Please note that all values here are machine-learned estimates of the indicated method's results, not actual calculations or measurements. Some random noise has been added.

Surrogate DFT-HSE06 binding energy (positive if they attract) (between neutral defects) for gold at an interstitial site adjacent to nitrogen at an interstitial site (Au_i–N_i) in zincblende Si0.5Ge0.5 (ordered alloy): 1.4 eV.
Turning to the Mn interstitial neighboring substitutional Ba in Si, the surrogate DFT-HSE06 association energy (neutral pair from neutral constituents, positive means attraction) amounts to 2.6 eV.
System: the complex formed by beryllium incorporated on the germanium sublattice and a hydrogen interstitial in zinc-blende Si$_{0.5}$Ge$_{0.5}$ (an ordered alloy); functional: surrogate DFT-HSE06; binding energy (positive if they attract) (between neutral defects): 1.9 eV.
Within the surrogate DFT-HSE06 approximation, the pair binding energy (neutral defects, positive if bound) for the Pd(Ge)–W(i) complex in zinc-blende SiGe (long-range-ordered alloy) takes the value 1.8 eV.
For the binding energy (positive if they attract) (between neutral defects) of Au on Ge's site next to interstitial Fe in diamond-cubic Ge (Fd-3m), surrogate DFT-HSE06 yields 1.2 eV.
Evaluating the pair binding energy for neutral pair from neutral constituents (positive if bound) for the (Al(i) + Ca(Si)) complex in zinc blende Si0.5Ge0.5 (ordered arrangement of the alloy atoms) with surrogate DFT-HSE06 gives about 2.6 eV.
Surrogate DFT-HSE06 puts the pair binding energy (neutral pair from neutral constituents, isolated defects minus complex) for the S_{Ge}–Wᵢ complex in germanium at 1.3 eV.
Next is the Fe_Si-La_Si associate in zinc-blende SiGe (chemically ordered alloy), where surrogate DFT-HSE06 puts the binding energy (positive if bound) for neutral pair from neutral constituents at 1.3 eV.
For the Ge4V cluster in Si after capturing an interstitial palladium atom, surrogate DFT-HSE06 gives the incremental binding energy (separate cluster and interstitial minus the combined complex, all neutral) as 3.2 eV.
